Values estimated by a neural network for real and hypothetical materials

[ML-r²SCAN with HSE06 band edges] LaTa3O9 (C2/m), point defect W_Ta, growth conditions giving the lowest defect formation energy (remark: further charges may be stable): energy of defect formation with the Fermi level at the gap centre = -0.76 eV
[ML-r²SCAN+rVV10 with HSE06 band edges] Pb2Ti3O8 (C2/m), point defect Cl_O, growth conditions giving the lowest defect formation energy (remark: further charges may be stable): energy of defect formation with the Fermi level at the gap centre = 0.78 eV
[ML-r²SCAN+rVV10 with HSE06 band edges] CdBe2Se3 (Cmc21), Se on Cd's site, in the growth that favours it most (remark: further charges may be stable): energy of defect formation with the Fermi level at the gap centre = 1.64 eV
[ML-r²SCAN with HSE06 band edges] Al3O3N (R-3m), point defect S_N, growth conditions giving the lowest defect formation energy (remark: further charges may be stable): energy of defect formation with the Fermi level at the gap centre = 1.81 eV
[an ML model of the study of a defect (r²SCAN, against HSE06's band edges, with one trapped carrier's self-interaction removed)] ScVO4 (I41/amd), point defect Ir_V (remark: further charges may be stable): E_form (mid-gap Fermi level, growth conditions favoring the defect) = 2.29 eV
[ML-r²SCAN+rVV10 with HSE06 band edges] CrS (Pbcn), point defect Va_S, growth conditions giving the lowest defect formation energy (remark: further charges may be stable): energy of defect formation with the Fermi level at the gap centre = 2.10 eV
[ML-r²SCAN with HSE06 band edges] Cd2Al2TeSe3 (C2), N on Te's site, in the growth that favours it most (remark: further charges may be stable): energy of defect formation with the Fermi level at the gap centre = 2.66 eV
[ML-r²SCAN with HSE06 band edges] Mg2ScSbO6 (P21/c), point defect Va_Sc, growth conditions giving the lowest defect formation energy (remark: further charges may be stable): energy of defect formation with the Fermi level at the gap centre = 2.15 eV
[an ML model of the study of a defect (r²SCAN, against HSE06's band edges)] LiGa5S8 (F-43m), point defect As_S (remark: further charges may be stable): E_form (mid-gap Fermi level, growth conditions favoring the defect) = 1.07 eV
[ML-r²SCAN+rVV10 with HSE06 band edges] Ba3CeCrS6 (R-3c), P on Cr's site, in the growth that favours it most (remark: further charges may be stable): energy of defect formation with the Fermi level at the gap centre = 1.19 eV
[an ML model of the study of a defect (r²SCAN, against HSE06's band edges, with one trapped carrier's self-interaction removed)] Sr3MoO6 (R-3), point defect Na_Sr (remark: further charges may be stable): E_form (mid-gap Fermi level, growth conditions favoring the defect) = 0.88 eV
[an ML model of the study of a defect (r²SCAN, against HSE06's band edges)] B4C (Cm), point defect Li_i (remark: further charges may be stable): E_form (mid-gap Fermi level, growth conditions favoring the defect) = 2.15 eV
[ML-r²SCAN with HSE06 band edges] CaZn(CO3)2 (R-3), La on Ca's site, in the growth that favours it most (remark: further charges may be stable): energy of defect formation with the Fermi level at the gap centre = 0.56 eV
[ML-r²SCAN with HSE06 band edges] MgGeO3 (R-3), Mg on Ge's site, in the growth that favours it most (remark: further charges may be stable): energy of defect formation with the Fermi level at the gap centre = 2.12 eV
[an ML model of the study of a defect (r²SCAN+rVV10, against HSE06's band edges, with one trapped carrier's self-interaction removed)] ordered Mg0.5Cd0.5Te (P-4m2), point defect Nd_Cd (remark: further charges may be stable): E_form (mid-gap Fermi level, growth conditions favoring the defect) = 1.17 eV
[ML-r²SCAN with HSE06 band edges] LiSbTe2 (Cc), point defect Sb_Te, growth conditions giving the lowest defect formation energy (remark: further charges may be stable): energy of defect formation with the Fermi level at the gap centre = 0.48 eV
[ML-r²SCAN with HSE06 band edges] NiPd3O8 (P4332), interstitial O, in the growth that favours it most (remark: further charges may be stable): energy of defect formation with the Fermi level at the gap centre = 2.15 eV
[ML-r²SCAN+rVV10 with HSE06 band edges] ZnInAsS (R3m), S vacancy, in the growth that favours it most (remark: further charges may be stable): energy of defect formation with the Fermi level at the gap centre = 1.46 eV
[ML-r²SCAN with HSE06 band edges] Ta2FePtSn2 (I-42d), point defect As_Sn, growth conditions giving the lowest defect formation energy (remark: further charges may be stable): energy of defect formation with the Fermi level at the gap centre = 0.95 eV
[an ML model of the study of a defect (r²SCAN, against HSE06's band edges)] Pr2W2O9 (P21/c), point defect Be_i (remark: further charges may be stable): E_form (mid-gap Fermi level, growth conditions favoring the defect) = -1.28 eV
[ML-r²SCAN+rVV10 with HSE06 band edges] ZnSnSbAs (Cc), Al on Zn's site, in the growth that favours it most (remark: further charges may be stable): energy of defect formation with the Fermi level at the gap centre = 0.49 eV
[ML-r²SCAN with HSE06 band edges] InGa2N3 (Cmc21), point defect Cl_i, growth conditions giving the lowest defect formation energy (remark: further charges may be stable): energy of defect formation with the Fermi level at the gap centre = 6.39 eV
[ML-r²SCAN+rVV10 with HSE06 band edges] SrLaSbTe (R3m), point defect Sn_Sb, growth conditions giving the lowest defect formation energy (remark: further charges may be stable): energy of defect formation with the Fermi level at the gap centre = 0.52 eV
[ML-r²SCAN+rVV10 with HSE06 band edges] ZnS (P3221), point defect Va_Zn, growth conditions giving the lowest defect formation energy (remark: further charges may be stable): energy of defect formation with the Fermi level at the gap centre = 0.74 eV